{"formula": "amorphous Al2O3–AuLu interface, interfacial oxygen 2 nm⁻²", "xc": "ML-DFT (r2SCAN)", "remark": "a learned potential made the glass; this method failed a lab check", "EWF [eV]": 3.54}
{"formula": "Zr", "sg": "P6_3/mmc, No. 194", "case": "dilute Ge impurity", "xc": "ML-DFT (r2SCAN)", "ΔH_sol (elemental solute reference) [eV]": -1.07}
{"formula": "Zn3CoSe4", "sg": "I-42m, No. 121", "xc": "ML-GW (G0W0 from r2SCAN)", "estimated band gap E_g [eV]": 2.32}
{"formula": "glassy Mg₃₆.₇Ta₇.₂Ti₃.₈O₃₂.₄N₁₉.₉", "xc": "an ML model of a learned potential", "mass density [g cm⁻³]": 4.28}
{"formula": "Y2ScCrS6", "sg": "P21/c", "xc": "ML-DFT (r2SCAN)", "remark": "without LO-TO splitting", "top zone-centre optical mode [cm^-1]": 365}
{"formula": "Ni(001) deposited on WC-terminated W2C(110) (ζ-Fe2N type)", "xc": "ML-r2SCAN+rVV10", "remark": "this method failed a lab check", "interfacial work of separation [J m⁻²]": 4.61}
{"formula": "SrCaTiSnO6", "sg": "P2_1/c, No. 14", "case": "(010) face, from the bulk band edges", "xc": "ML-r2SCAN+U", "ionisation energy [eV]": 6.95}
{"formula": "Ho4Pd3CuAs4", "sg": "Pm", "case": "(210) surface", "xc": "an ML model of the study of adsorption in HSE06+D4 (starting from r2SCAN's structures)", "HSE06+D4 adsorption energy of hydrogen [eV]": -0.58}
{"formula": "YSbSe3", "sg": "R3m, No. 160", "xc": "ML-DFT (r2SCAN)", "electron effective mass m* [m0]": 0.40}
{"formula": "ScPt2Ge", "sg": "Fm-3m", "case": "(110) surface", "xc": "ML-RPBE", "DFT-RPBE adsorption energy E_ads of H [eV]": -0.22}
{"formula": "KNiScF6", "sg": "P-31c, No. 163", "xc": "ML-r2SCAN+U", "hole effective mass [m0]": 43}
{"formula": "amorphous Si77Sr13Al10 oxynitride with 21% N", "xc": "ML-DFT (r2SCAN)", "remark": "a learned potential made the glass", "ΔE_f [eV atom⁻¹]": -2.55}